Values estimated by a neural network for known or invented materials (not first-principles results).

With ML-r2SCAN+rVV10 with HSE06 band edges, we obtain for the D022 NbGa3(001)/monoclinic MgGeO3(11-1) contact (remark: this method failed a lab check) an n-type SBH of 0.72 eV. Calculations on the tetragonal Pd4Se(001)/orthorhombic BiVO4(010) contact with ML-r2SCAN+rVV10 with HSE06 band edges (remark: this method failed a lab check) yield an n-type SBH of 0.67 eV.